lithium barium iron nitride LiBa2Fe2N3 [C2/c], (110)-oriented surface, from the bulk band edges | ML-r2SCAN meta-GGA | ionization energy 1.91 eV
lithium fluoride LiF [P6_3/mmc], (10-10)-oriented surface, from the bulk band edges | ML-HSE06 hybrid DFT | ionization energy 9.06 eV
PdTeO3 [P21/m], (10-1) surface, from the bulk band edges | ML-r2SCAN+rVV10 | ionization energy 4.89 eV
Ni(ClO3)2 [P21], (001) surface, from the bulk band edges | ML-r2SCAN meta-GGA | ionization energy 8.06 eV